Estimated by a model fitted to DFT

When body-centered tetragonal indium(001) covered by β′-NbRu(111) is calculated with ML-r2SCAN+rVV10, the ideal work of separation is 3.1 J m⁻².
When δ-ZnCl<sub>2</sub>(110) covered by tetragonal Zr<sub>5</sub>Te<sub>4</sub>(110) is calculated with ML-r2SCAN+rVV10 (remark: this method failed a lab check: work of separation), the ideal work of separation is 0.6 J m⁻².
When cubic dititanium carbide (100) covered by tetragonal tin(100) is calculated with ML-r2SCAN+rVV10, the ideal work of separation is 2.5 J m⁻².
When hexagonal potassium bismuthide (0001) covered by orthorhombic YGe<sub>3</sub>(001) is calculated with ML-r2SCAN+rVV10 (remark: this method failed a lab check: work of separation), the ideal work of separation is 0.8 J m⁻².
When orthorhombic dicobalt silicide (001) covered by tetragonal Ta<sub>5</sub>Ge<sub>3</sub>(110) is calculated with ML-r2SCAN+rVV10, the ideal work of separation is 4.5 J m⁻².
When cubic SrTl(110) covered by rock-salt holmium monosulfide (100) is calculated with ML-r2SCAN+rVV10, the ideal work of separation is 1.1 J m⁻².
When tetragonal dimolybdenum boride (211) covered by cubic niobium monoxide (100) is calculated with ML-r2SCAN+rVV10, the ideal work of separation is 4.5 J m⁻².
We ran ML-r2SCAN+rVV10 on the lanthanum indate (010) (orthorhombic perovskite type)–rhodium(001) interface (remark: this method failed a lab check: a work of adhesion's change between two substrates) and found that its ideal work of separation is 2.4 J m⁻².
We ran ML-r2SCAN+rVV10 on tetragonal Ti<sub>3</sub>Ge(110) covered by titanium disilicide (010) (Cmcm) and found that its ideal work of separation is 4 J m⁻².
We ran ML-r2SCAN+rVV10 on orthorhombic dimolybdenum carbide (010) covered by rhombohedral bismuth(0001) and found that its ideal work of separation is 1.7 J m⁻².
When Pm-3m YMg(100) on Pm-3m Ba3SnO(110) is calculated with ML-r2SCAN+rVV10, the ideal work of separation is 0.9 J m⁻².
When orthorhombic Na<sub>2</sub>PtO<sub>2</sub>(001) covered by rock-salt terbium nitride (100) is calculated with ML-r2SCAN+rVV10, the ideal work of separation is 0.9 J m⁻².